Surrogate-model predictions

We ran estimated r²SCAN+rVV10 on hexagonal magnesium(10-11) grown on cubic magnesium aluminate (100) (remark: this method failed a lab check: work of separation) and found that its work of separation (WoS) is 1.9 J/m². When hexagonal strontium(10-10) grown on B27-TiB(001) is calculated with estimated r²SCAN+rVV10, the work of separation (WoS) is 1.9 J/m². When tetragonal NbPd3(001) grown on cubic CoGa(110) is calculated with estimated r²SCAN+rVV10, the work of separation (WoS) is 4.2 J/m². When cubic potassium chloride (100) grown on tetragonal iron(II) fluoride (101) is calculated with estimated r²SCAN+rVV10, the work of separation (WoS) is 0.5 J/m². When F-43m CuI(100) on Pm-3m RbMnF3(100) is calculated with estimated r²SCAN+rVV10, the work of separation (WoS) is 0.4 J/m². We ran estimated r²SCAN+rVV10 on hexagonal Pt2B(0001) grown on rhombohedral Ba3Nb2O8(0001) (remark: this method failed a lab check: work of separation) and found that its work of separation (WoS) is 0.6 J/m². We ran estimated r²SCAN+rVV10 on hexagonal manganese bismuth (10-10) grown on hexagonal SrAs(10-10) (remark: this method failed a lab check: work of separation) and found that its work of separation (WoS) is 1.1 J/m². We ran estimated r²SCAN+rVV10 on hcp erbium(10-11) grown on hexagonal magnesium diboride (10-10) and found that its work of separation (WoS) is 4.4 J/m². When Cmc21 WP2(010) on Pnma Cr3C(001) is calculated with estimated r²SCAN+rVV10, the work of separation (WoS) is 5.2 J/m². When P63/mmc Re(0001) on Fm-3m TbAs(100) is calculated with estimated r²SCAN+rVV10, the work of separation (WoS) is 2.5 J/m². When P63/mmc LaSeF(10-10) on F-43m GaAs(110) is calculated with estimated r²SCAN+rVV10, the work of separation (WoS) is 0.4 J/m². When cubic calcium(100) grown on monoclinic titanium monoxide (20-1) is calculated with estimated r²SCAN+rVV10, the work of separation (WoS) is 1.6 J/m². We ran estimated r²SCAN+rVV10 on rhombohedral boron subphosphide (10-11) grown on cubic cesium hexafluorogermanate (110) and found that its work of separation (WoS) is 1 J/m². We ran estimated r²SCAN+rVV10 on Fm-3m Pd(100) on Pm-3m HoTl(100) and found that its work of separation (WoS) is 4.6 J/m². We ran estimated r²SCAN+rVV10 on Fm-3m ZrC(100) on Fd-3m La2Sn2O7(100) (remark: this method failed a lab check: work of separation) and found that its work of separation (WoS) is 1.7 J/m². When tetragonal magnesium fluoride (110) grown on antifluorite potassium sulfide (110) is calculated with estimated r²SCAN+rVV10, the work of separation (WoS) is 0.5 J/m².